# Neural-network predictions for possibly hypothetical materials (not calculations)

With ML-r2SCAN, we obtain for Pa₅Se₄O₄ (Pm) a Drude plasma frequency of 0.8 eV.
Calculations on zircon-type HfSiO₄(110) deposited on monoclinic ZrSe₃(001) with ML-r²SCAN+rVV10 with HSE06 band edges yield a valence band offset (HfSiO₄ relative to ZrSe₃) of -3.6 eV.